Estimates for ideal, clean interfaces

According to ML-predicted r2SCAN+rVV10, a Cu3Au (111) [Pm-3m]/LaRu2 (111) [Fd-3m] junction has a work of separation (WoS) of 2.6 J/m². At the ML-predicted r2SCAN+rVV10 level, a HfS2 (0001) [P-3m1]/BP (111)B [F-43m] junction shows a work of separation (WoS) of 0.4 J/m². At the ML-predicted r2SCAN+rVV10 level, Cd(0001) on InTaO4(−111) (wolframite structure) (remark: this method failed a lab check: a work of adhesion's change between two substrates) shows an interfacial cleavage energy of 0.6 J/m². At the ML-predicted r2SCAN+rVV10 level, Fm-3m KF(100) on F-43m ScPtSb(110) shows a work of separation (WoS) of 0.6 J/m². At the ML-predicted r2SCAN+rVV10 level, Fm-3m Cu(100) on Ama2 Sr2GeSe4(010) (remark: this method failed a lab check: work of separation) shows a work of separation (WoS) of 0.9 J/m². According to ML-predicted r2SCAN+rVV10, a GaN (111)B [F-43m]/LiO (0001) [P63/mmc] junction has a work of separation (WoS) of 2.2 J/m². According to ML-predicted r2SCAN+rVV10, P63/mmc Ta3AlC2(0001) on P63/mmc Ti2AlC(0001) has a work of separation (WoS) of 5.6 J/m². According to ML-predicted r2SCAN+rVV10, a PtSn (10-11) [P63/mmc]/CsBr (110) [Pm-3m] junction (remark: this method failed a lab check: work of separation) has a work of separation (WoS) of 0.6 J/m². According to ML-predicted r2SCAN+rVV10, a Nb4N5 (001) [I4/m]/ZnO2H2 (001) [P212121] junction (remark: this method failed a lab check: work of separation) has a work of separation (WoS) of 1.6 J/m². At the ML-predicted r2SCAN+rVV10 level, a Hf5Si3 (0001) [P63/mcm]/AlB2 (0001) [P6/mmm] junction shows a work of separation (WoS) of 3.7 J/m². According to ML-predicted r2SCAN+rVV10, Im-3m Mo(100) on Fddd TiGe2(001) has a work of separation (WoS) of 4.2 J/m². At the ML-predicted r2SCAN+rVV10 level, a ZrN (100) [Fm-3m]/YSe (100) [Fm-3m] junction shows a work of separation (WoS) of 0.9 J/m². At the ML-predicted r2SCAN+rVV10 level, an YGe (010) [Cmcm]/ScPdSb (110) [F-43m] junction (remark: this method failed a lab check: work of separation) shows a work of separation (WoS) of 1.9 J/m². According to ML-predicted r2SCAN+rVV10, a BaPdS2 (110) [Cmcm]/CuScO2 (10-10) [P63/mmc] junction has a work of separation (WoS) of 0.5 J/m². According to ML-predicted r2SCAN+rVV10, P63/mmc Hf(10-10) on Fm-3m PrN(100) (remark: this method failed a lab check: work of separation) has a work of separation (WoS) of 2.4 J/m². According to ML-predicted r2SCAN+rVV10, a NdPt2 (110) [Fd-3m]/MoO2 (100) [P42/mnm] junction has a work of separation (WoS) of 2.2 J/m². At the ML-predicted r2SCAN+rVV10 level, the Rh (001)/WSi2 (101) (molybdenum disilicide type) interface (remark: this method has passed no lab check, and failed one on pairs that react) shows an interfacial cleavage energy of 5 J/m². According to ML-predicted r2SCAN+rVV10, P3121 BaZnO2(01-12) on P63/mmc MgMoN2(10-12) has a work of separation (WoS) of 1.6 J/m². According to ML-predicted r2SCAN+rVV10, a FeAl3Si2 (110) [Pbcn]/RuAl (110) [Pm-3m] junction has a work of separation (WoS) of 3.6 J/m². At the ML-predicted r2SCAN+rVV10 level, a LiZn (100) [Fd-3m]/ZrO2 (111) [Fm-3m] junction (remark: this method failed a lab check: work of separation) shows a work of separation (WoS) of 0.9 J/m². According to ML-predicted r2SCAN+rVV10, a Hf3Ge2 (100) [P4/mbm]/TaON (100) [P21/c] junction (remark: this method failed a lab check: work of separation) has a work of separation (WoS) of 2.7 J/m². According to ML-predicted r2SCAN+rVV10, a SrSn (010) [Cmcm]/Mo3Si (110) [Pm-3n] junction has a work of separation (WoS) of 1.8 J/m². At the ML-predicted r2SCAN+rVV10 level, a Th (110) [Fm-3m]/PdSi (101) [Pnma] junction shows a work of separation (WoS) of 2.9 J/m². At the ML-predicted r2SCAN+rVV10 level, a HfB2 (11-20) [P6/mmm]/AlN (11-20) [P63mc] junction (remark: this method failed a lab check: work of separation) shows a work of separation (WoS) of 2.5 J/m².